# Properties predicted by machine learning (not calculations)

When a (100)-oriented surface of ZrBaGeO5 (P-1) (from the bulk band edges) is calculated with ML-HSE06, the VBM depth below vacuum is 7.4 eV.
When a (01-15)-oriented surface of RuSc16Bi15O48 (R3) (from the bulk band edges) is calculated with ML-HSE06, the VBM depth below vacuum is 5.3 eV.
We ran ML-HSE06 on a (010)-oriented surface of SnRa2F8 (C2/m) (from the bulk band edges) and found that its VBM depth below vacuum is 9.1 eV.
We ran ML-r²SCAN on the (310) surface of Zr2CoIrSb2 (I-42d) (from the bulk band edges) and found that its VBM depth below vacuum is 4.4 eV.